glassy Bi0.57Zn0.43O1.28 was studied in ML-r2SCAN+rVV10 (remark: a learned potential made the glass), where its mass density ρm equals 7.62 g/cm^3.